Machine-learning estimates, not calculations

{"formula": "Pm-3m KMgF3 (100) on top of F-43m AlP (110)", "xc": "ML-estimated r²SCAN+rVV10", "interfacial work of separation [J/m2]": 0.7}
{"formula": "Fm-3m CoSi2 (110) on top of Im-3m W (110)", "xc": "ML-estimated r²SCAN+rVV10", "interfacial work of separation [J/m2]": 4.8}
{"formula": "F-43m BP (110) on top of P3_121 AlPO4 (10-10)", "xc": "ML-estimated r²SCAN+rVV10", "interfacial work of separation [J/m2]": 0.8}
{"formula": "Ima2 Ba2In2O5 (100) on top of F-43m LiAlSi (100)", "xc": "ML-estimated r²SCAN+rVV10", "interfacial work of separation [J/m2]": 4.5}
{"formula": "Li(110) on NbC(110) (rock salt structure)", "xc": "ML-estimated r²SCAN+rVV10", "remark": "this method has passed no lab check, and failed one on pairs that react", "interfacial work of separation [J/m2]": 2.8}
{"formula": "Pm-3m ErMg(111) on P63/mmc Os(10-11)", "xc": "ML-estimated r²SCAN+rVV10", "interfacial work of separation [J/m2]": 4}
{"formula": "P21/c Co2Al9(101) on P6/mmm NbB2(0001)", "xc": "ML-estimated r²SCAN+rVV10", "interfacial work of separation [J/m2]": 4.6}
{"formula": "Pca2_1 HfO2 (100) on top of Cc Cu2GeS3 (010)", "xc": "ML-estimated r²SCAN+rVV10", "interfacial work of separation [J/m2]": 0.9}
{"formula": "Cmmm Ta5B6 (010) on top of Fm-3m TaC (100)", "xc": "ML-estimated r²SCAN+rVV10", "interfacial work of separation [J/m2]": 5}
{"formula": "P-6m2 WC (10-11) on top of Fm-3m PrH2 (111)", "xc": "ML-estimated r²SCAN+rVV10", "interfacial work of separation [J/m2]": 2.7}
{"formula": "Fd-3m Bi2Ir2O7(111) on I41/amd YVO4(100)", "xc": "ML-estimated r²SCAN+rVV10", "remark": "this method failed a lab check: work of separation", "interfacial work of separation [J/m2]": 1.5}
{"formula": "P-62m TaN (11-20) on top of Im-3m Na (110)", "xc": "ML-estimated r²SCAN+rVV10", "interfacial work of separation [J/m2]": 1.4}
{"formula": "R-3m PtCoO2 (01-12) on top of Pmn2_1 Cu3PSe4 (010)", "xc": "ML-estimated r²SCAN+rVV10", "remark": "this method failed a lab check: work of separation", "interfacial work of separation [J/m2]": 1.2}
{"formula": "Pnma NiSi (001) on top of Pm-3m MgAg (100)", "xc": "ML-estimated r²SCAN+rVV10", "interfacial work of separation [J/m2]": 2.5}
{"formula": "Pnma CoB (001) on top of Fm-3m ScS (100)", "xc": "ML-estimated r²SCAN+rVV10", "interfacial work of separation [J/m2]": 2.3}
{"formula": "P2_1/c Ca3WO6 (001) on top of F-43m AlAs (100)", "xc": "ML-estimated r²SCAN+rVV10", "interfacial work of separation [J/m2]": 2}